Surrogate-model predictions

With ML-r2SCAN+rVV10, we obtain for NdGa2 (0001) (P6/mmm)/BaNb4O6 (001) (P4/mmm) a work of separation (WoS) of 2.16 J m-2.
With ML-r2SCAN+rVV10, we obtain for RuSb2 (101) (Pnnm)/RuSi (110) (P213) a work of separation (WoS) of 2.73 J m-2.
Calculations on LiTl (110) (Pm-3m)/Nb2B3 (111) (Cmcm) with ML-r2SCAN+rVV10 yield a work of separation (WoS) of 2.01 J m-2.
With ML-r2SCAN+rVV10, we obtain for Fm-3m Co2MnAl(110) on Im-3m Na(110) a work of separation (WoS) of 1.34 J m-2.
With ML-r2SCAN+rVV10, we obtain for Cu (110) (Fm-3m)/SrSn (001) (Cmcm) a work of separation (WoS) of 1.76 J m-2.
With ML-r2SCAN+rVV10, we obtain for I4/mcm V5Si3(101) on Pm-3m YPt3(111) a work of separation (WoS) of 3.88 J m-2.
With ML-r2SCAN+rVV10, we obtain for Ta4N5 (001) (I4/m)/Ti4O5 (001) (I4/m) a work of separation (WoS) of 3.54 J m-2.
With ML-r2SCAN+rVV10, we obtain for baddeleyite-type ZrO2 (−111) with a Ce (111) overlayer (remark: this method failed a lab check: a work of adhesion's change between two substrates) an interfacial cleavage energy of 1.8 J m-2.
Calculations on Ru (10-10) (P63/mmc)/Co2FeAl (111) (Fm-3m) with ML-r2SCAN+rVV10 yield a work of separation (WoS) of 4.82 J m-2.
Calculations on Fd-3m PrPt2(100) on R-3m Ba2NF(10-14) with ML-r2SCAN+rVV10 (remark: this method failed a lab check: work of separation) yield a work of separation (WoS) of 1.78 J m-2.
With ML-r2SCAN+rVV10, we obtain for LaGaO3 (120) with a Na (110) overlayer (remark: this method failed a lab check: a work of adhesion's change between two substrates) an interfacial cleavage energy of 0.92 J m-2.
With ML-r2SCAN+rVV10, we obtain for TiTe2 (0001) (P-3m1)/RbCl (100) (Fm-3m) (remark: this method failed a lab check: work of separation) a work of separation (WoS) of 0.2 J m-2.
With ML-r2SCAN+rVV10, we obtain for NbFeSb (100) (F-43m)/ZnRh2O4 (100) (Fd-3m) a work of separation (WoS) of 3.95 J m-2.
Calculations on IrSi (011) with an Ir (001) overlayer with ML-r2SCAN+rVV10 (remark: this method has passed no lab check, and failed one on pairs that react) yield an interfacial cleavage energy of 4.48 J m-2.
Calculations on CrO2 (110) (P42/mnm)/PdCoO2 (01-12) (R-3m) with ML-r2SCAN+rVV10 yield a work of separation (WoS) of 1.9 J m-2.
With ML-r2SCAN+rVV10, we obtain for ScNi2 (100) (Fd-3m)/DyCl3 (021) (Cmcm) (remark: this method failed a lab check: work of separation) a work of separation (WoS) of 1.21 J m-2.
With ML-r2SCAN+rVV10, we obtain for Ti2N (210) (P42/mnm)/CaCrO4 (101) (I41/amd) (remark: this method failed a lab check: work of separation) a work of separation (WoS) of 3.48 J m-2.
Calculations on Ag (110) (Fm-3m)/Co2MnGe (100) (Fm-3m) with ML-r2SCAN+rVV10 yield a work of separation (WoS) of 2.93 J m-2.
Calculations on LaCu2 (10-10) (P6/mmm)/NaYS2 (0001) (R-3m) with ML-r2SCAN+rVV10 (remark: this method failed a lab check: work of separation) yield a work of separation (WoS) of 0.92 J m-2.
Calculations on P63/mmc La(0001) on R-3m NaRhO2(0001) with ML-r2SCAN+rVV10 (remark: this method failed a lab check: work of separation) yield a work of separation (WoS) of 1.53 J m-2.
With ML-r2SCAN+rVV10, we obtain for Fm-3m ZrN(100) on P4132 Mo3Al2C(100) a work of separation (WoS) of 2.77 J m-2.
With ML-r2SCAN+rVV10, we obtain for SrTe (100) (Fm-3m)/BaNiO3 (11-20) (P63/mmc) a work of separation (WoS) of 0.88 J m-2.
Calculations on WB (001) (I41/amd)/LiF (100) (Fm-3m) with ML-r2SCAN+rVV10 (remark: this method failed a lab check: work of separation) yield a work of separation (WoS) of 0.26 J m-2.
Calculations on CaGe2O5 (010) (P-1)/Si (100) (Fd-3m) with ML-r2SCAN+rVV10 yield a work of separation (WoS) of 1.5 J m-2.